Approximate values from a learned model for real and hypothetical materials (not calculations)

| Crystal | Symmetry | Theory | Formation energy [eV per atom] |
|---|---|---|---|
| Cs5Sb2Br2 | Cmce | ML-r2SCAN+rVV10 | -1.23 |